| formula | symmetry | case | functional | remark | result |
|---|---|---|---|---|---|
| ordered In₀.₅Al₀.₅Se₀.₅S₀.₅ | I2₁2₁2₁ | In-site vacancy (V_{In}) | ML-HSE06 hybrid DFT | further charges may be stable | ε(0/-1) − Ev 0.20 eV |
| Nb2GeN | P63/mmc | - | ML-HSE06 hybrid DFT | - | estimated band gap 0.00 eV |
| amorphous Y57Si37Al6 oxide | - | - | ML-r²SCAN with HSE06's shift | a learned potential made the glass; this method failed a lab check | estimated Tauc band gap 6.08 eV |
| Ba2(OH)2ICl | P3m1 | - | ML-HSE06 hybrid DFT | - | ε∞ 2.95 |
| a-Ge₂₈Se₅₉Te₁₃ | - | - | ML-r2SCAN meta-GGA | a learned potential made the glass | total dielectric constant (electronic + ionic) 9.6 |
| K2SnLi | R-3m | (10-17) surface | ML-r²SCAN+rVV10 | - | E_surf 0.26 J/m² |
| ordered PbHf₀.₅Ti₀.₅O₄ | P2/c | - | ML-r2SCAN meta-GGA | - | electronic dielectric permittivity εel (r2SCAN meta-GGA) 5.87 |
| monolayer SnO on HfSiS | - | - | ML-r²SCAN+rVV10 with HSE06 band edges | this method failed a lab check | electron injection barrier 2.50 eV |
| YLu₂O₄I | P4/mmm | - | ML-r2SCAN meta-GGA | - | ε∞ 4.39 |
| Fe₂CoBiSb₂O₉ | R3m | - | ML-r²SCAN+U | - | bulk modulus K 127 GPa |
| Sr₁₁Si₄O₁₉ | I4̄m2 | - | ML-r2SCAN meta-GGA | - | valence-band hole effective mass 7.6 m0 |
| ReCoPd₂ | Pm | - | ML-r2SCAN meta-GGA | - | ħω_p 3.57 eV |
| monolayer PtS2 on Ag(111) | - | - | ML-r²SCAN+rVV10 with HSE06 band edges | this method failed a lab check | electron injection barrier 0.81 eV |
| junction between InₓGa₁₋ₓAs (x = 0.875) and Al₀.₈₁₂₅Ga₀.₁₈₇₅As₀.₁₈₇₅Sb₀.₈₁₂₅ on a (001) In₀.₆₂₅Al₀.₃₇₅As substrate | - | - | ML-HSE06 with spin–orbit coupling | this method failed a lab check | conduction band step from In₀.₈₇₅Ga₀.₁₂₅As to Al₀.₈₁₂₅Ga₀.₁₈₇₅As₀.₁₈₇₅Sb₀.₈₁₂₅ 1.16 eV |
| MoZn on amorphous HfO2 | - | - | ML-r2SCAN meta-GGA | a learned potential made the glass; this method failed a lab check | eWF 3.84 eV |
| a-Si₀.₄Ge₀.₃₈B₀.₁₃Al₀.₀₉O₁.₈₉ | - | - | ML-r²SCAN+rVV10 | a learned potential made the glass | formation energy relative to the pure elements -2.43 eV per atom |
| YSc5Ni4 | Pm | Sc migration by the vacancy mechanism, path: the easiest | ML-r²SCAN on a learned potential's paths | - | E_mig 0.60 eV |
| junction between β-AlInₓGa₁₋ₓO₃ (x = 0.25) and β-AlGaO₃ on a (2̄01) β-Al₁.₂₅In₀.₂₅Ga₀.₅O₃ substrate | - | - | an ML model of a dielectric-dependent hybrid with spin–orbit coupling | this method failed a lab check | valence band step from β-AlGaO₃ to β-AlIn₀.₂₅Ga₀.₇₅O₃ 0.19 eV |
| ZnTl₅Si₆ | P4₂/nmc | - | ML-DFT (PBEsol) | - | rigidity modulus 15.9 GPa |
| amorphous Ni47Nb40La13 oxide | - | - | ML-r²SCAN+rVV10 | a learned potential made the glass | material density 5.33 g cm⁻³ |
| KNaGa2Si4 | P63/mmc | - | ML-r²SCANh | - | static dielectric constant ε0 15.2 |
| CuSi₈Pd₇Ru₁₆ | Fm3̄m | - | ML-r2SCAN meta-GGA | - | αV/3 at room temperature 8.6 ppm/K |
| Mg3V2O8 | R-3m | (0001) surface | ML-r2SCAN meta-GGA | - | E_surf 1.08 J/m² |
| Cu₂HgGeS₄(110) (I4̄2m) covered by RuO₂(110) (P4₂/mnm) | - | - | ML-r²SCAN+rVV10 with HSE06 band edges | this method failed a lab check | electron injection barrier 0.44 eV |
| Pr₂Mn₃ (010) | Cmce | - | ML-RPBE | - | carbon adsorption energy calculated with the RPBE functional 1.31 eV |
| ordered Sr₀.₅Ca₀.₅CO₃ | Pmc2₁ | Li at the Ca position (Li_{Ca}), under the most favorable growth conditions for the defect | ML-r²SCAN with HSE06 band edges | further charges may be stable | defect formation energy E^f for a mid-gap Fermi level -0.49 eV |
| a-Si₆₂Sn₃₈ | - | - | ML-r²SCAN+rVV10 | a learned potential made the glass | material density 4.66 g cm⁻³ |
| ordered Ca₂Sn₀.₅Si₀.₅O₂ (110) | Pmn2₁ | - | ML-r2SCAN meta-GGA | - | E_surf 0.75 J/m² |
| SiPd₆Pt₂ (21̄1̄3) | R3 | - | ML-RPBE | - | oxygen adsorption energy calculated with the RPBE functional 0.69 eV |
| amorphous Si33Zr33Hf27Ni7 oxide | - | - | ML-r²SCAN with HSE06's shift | a learned potential made the glass; this method failed a lab check | estimated Tauc band gap 5.34 eV |
| MgHfSiO₅ | Cc | - | ML-r2SCAN meta-GGA | - | static dielectric constant ε0 14.0 |
| Na(110) (Im3̄m) on ZrTe(101̄1) (P6̄m2) | - | - | ML-r²SCAN+rVV10 | this method failed a lab check | ideal work of separation 0.98 J/m² |